# Approximate values from a learned model (not first-principles results)

We ran ML-r2SCAN on a MgGa₂/InAlP₂(001) Schottky junction and found that its interface energy is 0.2 J/m².
When Fm-3m Ni(110) on I41/amd YSi2(001) is calculated with ML-r²SCAN+rVV10 (remark: this method failed a lab check), the work of separation is 4.3 J/m².
When Au(111) on CaZrO3(001) (orthorhombic perovskite structure) is calculated with ML-r²SCAN+rVV10 with HSE06 band edges, the electron barrier is 2.7 eV.
We ran ML-HSE06 on Al2SnSe4 in I4/m and found that its predicted band gap is 1.8 eV.